Estimates, from a fitted model

Columns: ML-estimated formation enthalpy [eV atom⁻¹]; ML-estimated fusion temperature [K]; ML-estimated average atomic volume [Å^3]; ML-estimated Debye temperature θ_D [K]; ML-estimated thermal conductivity [W/mK]
LiSb3 = -0.21 665 27.7 200 11.2
Rb3As3Bi2O12 = -1.7 1165 16.78 270 1.18
C3H7 (P-1) = -0.11 170 7.83 330 5.2
scandium bromide (ScBr3) = -2.0 1009 30.5 170 1.70
LiZnCl3 = -1.7 567 21.8 220 1.20
cesium tetrafluoroaurate (CsAuF4) = -1.9 638 20.1 140 0.91
Mn3Ni5 = -0.16 1544 11.96 430 40.0
cesium hexafluorophosphate (CsPF6) = -3.0 469 16.95 170 1.27
LiCaAsO4 = -2.4 1535 12.62 470 3.45
SnGeO3 = -1.7 1145 15.04 320 10.2
Hf6N5 = -1.8 3050 12.52 440 18.7
LaSmAuNO7 = -2.0 1367 14.12 290 1.41
NiPd3 = -0.04 1603 13.90 310 84
GdAu3 (Pm-3m) = -0.61 1576 19.68 170 31.5
cerium(IV) germanate (CeGeO4) = -2.8 1779 12.67 440 8.0
Pr4Al2O9 = -3.7 2248 15.11 430 3.18
Ag2RuO3 = -0.66 1201 12.96 240 2.90
ZnPt3O7 = -0.8 1466 10.99 350 9.1
InTe2 (P6_3/mmc) = -0.28 862 31.5 160 2.87
MoP4Tl2 = -0.12 910 22.7 190 2.82
La2Tb4O9 = -3.8 2462 15.51 380 2.43
KNa3Ni2F8 = -2.7 1195 12.72 440 2.73
TlCuO = -0.59 937 18.45 160 1.78
LiH4BrO2 = -1.3 525 11.68 300 1.48
BaLiI3 = -1.8 836 36.3 150 0.52
Sr5CaGdVS10 = -2.1 1688 24.4 280 0.84
RuAu = 0.27 1625 15.17 280 44.0
BiCd (P6_3/mmc) = 0.01 446 29.9 120 11.1
Cs3LaF6 = -3.5 1155 24.9 170 0.89
K4SrH4Br4O3 = -1.8 720 21.4 200 0.84
GdF2 = -3.8 1576 15.05 300 3.36
GeCl3 = -1.0 259 29.2 140 1.34